These calculated values have been blurred a little, so none is exact

approximate HSE06 run on monoclinic HfO2 in P21/c, Mg on Hf's site next to N on O's site finished: (+/0) charge transition level above the VBM = 2.04 eV